Estimated by a model fitted to DFT

According to ML-r2SCAN+rVV10, the matlockite-type BiOCl(001)–Mg(0001) interface (remark: this method failed a lab check: a work of adhesion's change between two substrates) has a work of interfacial separation per unit area of 0.33 J/m².
At the ML-r2SCAN+rVV10 level, Fm-3m CdO(100) on top of Fm-3m GeTe(100) shows an interface separation energy of 0.9 J/m².
According to ML-r2SCAN+rVV10, I41/a ZrGeO4(112) on Fm-3m ZrO2(111) has an interface separation energy of 2.89 J/m².
At the ML-r2SCAN+rVV10 level, I-42d SiO₂(001) on top of R3m InSe(0001) shows an interface separation energy of 0.62 J/m².
According to ML-r2SCAN+rVV10, Na(110) on B-ended ScB2(11−21) (aluminium diboride structure) (remark: this method has passed no lab check, and failed one on pairs that react) has a work of interfacial separation per unit area of 1.46 J/m².
According to ML-r2SCAN+rVV10, Fm-3m Rh(110) on top of P4/mmm TaRu(110) has an interface separation energy of 5.57 J/m².
According to ML-r2SCAN+rVV10, I4/mmm Pt₂Si(101) on top of P-43m Cu₃TaTe₄(110) (remark: this method failed a lab check: work of separation) has an interface separation energy of 1.04 J/m².
According to ML-r2SCAN+rVV10, Cmcm Pd₃S(001) on top of Cmcm BaPd(010) has an interface separation energy of 2.26 J/m².
At the ML-r2SCAN+rVV10 level, Pnma Pd3B(110) on Pm-3m Ca3SnO(100) (remark: this method failed a lab check: work of separation) shows an interface separation energy of 1.93 J/m².
At the ML-r2SCAN+rVV10 level, P4/mmm Sr₂Nb₅O₉(001) on top of Pm-3m ScPt₃(100) shows an interface separation energy of 2.62 J/m².
According to ML-r2SCAN+rVV10, I4₁/amd WB(112) on top of Pm-3m RbCaF₃(100) (remark: this method failed a lab check: work of separation) has an interface separation energy of 1 J/m².
At the ML-r2SCAN+rVV10 level, R-3m NaRhO₂(0001) on top of P-3m1 HfS₂(0001) shows an interface separation energy of 0.84 J/m².
At the ML-r2SCAN+rVV10 level, the Si-terminated A15-type Mo₃Si(110)–Ir(111) interface (remark: this method has passed no lab check, and failed one on pairs that react) shows a work of interfacial separation per unit area of 4.87 J/m².
According to ML-r2SCAN+rVV10, P6₃/mmc Tb(10-11) on top of Pm-3m ZrRu(110) has an interface separation energy of 3.06 J/m².
According to ML-r2SCAN+rVV10, P-6m2 WC(10-11) on Fm-3m Ni(111) has an interface separation energy of 4.63 J/m².
According to ML-r2SCAN+rVV10, P-3m1 Ge2As2Te5(0001) on Pnma BaCu2Se2(101) has an interface separation energy of 0.45 J/m².
According to ML-r2SCAN+rVV10, Im-3m Ta(100) on top of P6₃/mmc Dy(10-10) has an interface separation energy of 2.9 J/m².
According to ML-r2SCAN+rVV10, Fm-3m RbH(110) on P3221 SiO2(10-11) has an interface separation energy of 1.84 J/m².
At the ML-r2SCAN+rVV10 level, P4/mmm TiAl(101) on top of F-43m AlP(110) (remark: this method failed a lab check: work of separation) shows an interface separation energy of 1.98 J/m².
At the ML-r2SCAN+rVV10 level, I4/mmm In(001) on top of R3m Ga₃PO₇(11-20) (remark: this method failed a lab check: work of separation) shows an interface separation energy of 1.53 J/m².
At the ML-r2SCAN+rVV10 level, Im-3m Mo(100) on top of P-3m1 PtS₂(0001) (remark: this method failed a lab check: work of separation) shows an interface separation energy of 2.96 J/m².
According to ML-r2SCAN+rVV10, Cmcm FeAl₆(100) on top of Pm-3m PdCu₃(110) has an interface separation energy of 3.99 J/m².
At the ML-r2SCAN+rVV10 level, Fd-3m ZrMo₂(110) on top of P6₃/mmc Nb₂AlC(0001) shows an interface separation energy of 4.54 J/m².
At the ML-r2SCAN+rVV10 level, the Sr-terminated orthorhombic perovskite-type SrHfO₃(010)–K(110) interface (remark: this method failed a lab check: a work of adhesion's change between two substrates) shows a work of interfacial separation per unit area of 0.36 J/m².
According to ML-r2SCAN+rVV10, Fm-3m Cu(100) on top of Cmcm Gd₃NbO₇(010) (remark: this method failed a lab check: work of separation) has an interface separation energy of 0.89 J/m².
At the ML-r2SCAN+rVV10 level, Fd-3m Y2Ti2O7(100) on P42/nmc HfO2(001) shows an interface separation energy of 2.08 J/m².
At the ML-r2SCAN+rVV10 level, the Ti-terminated Mn5Si3-type Ti₅Si₃(10−11)–Ta(110) interface (remark: this method has passed no lab check, and failed one on pairs that react) shows a work of interfacial separation per unit area of 4.12 J/m².
According to ML-r2SCAN+rVV10, Pm-3m YbHg(111) on top of Cmc2₁ MoP₂(111) has an interface separation energy of 2.15 J/m².
According to ML-r2SCAN+rVV10, P6₃/m Nb₃Te₄(10-10) on top of P-31m CaSb₂O₆(10-12) (remark: this method failed a lab check: work of separation) has an interface separation energy of 1.73 J/m².
According to ML-r2SCAN+rVV10, P6₃/mmc Mg(10-10) on top of Fm-3m Cs₂GeF₆(111) (remark: this method failed a lab check: work of separation) has an interface separation energy of 0.27 J/m².
At the ML-r2SCAN+rVV10 level, Fm-3m Rh(111) on top of Pm-3m NdCd(111) shows an interface separation energy of 3.85 J/m².
At the ML-r2SCAN+rVV10 level, I-42d CaGeN₂(001) on top of F-43m CuCl(110) shows an interface separation energy of 1.26 J/m².